Rough figures, taken from calculations and perturbed at random.

The complex binding energy (E_F = E_v + E_g/2, > 0 is attractive) obtained with approximate HSE06 hybrid DFT for the Cl_Se–V_Se center in 2H-WSe₂ is about 0.16 eV.
This section concerns 1L-InSe/1L-BiITe, whose conduction band offset ΔE_c (positive if lower in BiITe) in approximate r2SCAN+rVV10 with HSE06 band edges is 0.3 eV.
The transition level ε(−/3−) measured from the VBM for the V_Zr–Hᵢ center in zircon (ZrSiO₄), according to approximate HSE06 hybrid DFT, is about 2.36 eV.
The value we adopt for the approximate r2SCAN+rVV10 with HSE06 band edges conduction band offset ΔE_c (positive if lower in WSe₂) of 1L-Mo₀.₇₅W₀.₂₅S₂/1L-WSe₂ is -0.8 eV.
Based on approximate HSE06 hybrid DFT, the complex binding energy (neutral pair from neutral constituents, > 0 is attractive) for the Al_In–Ga_In center in bixbyite In₂O₃ is estimated at 0.3 eV.
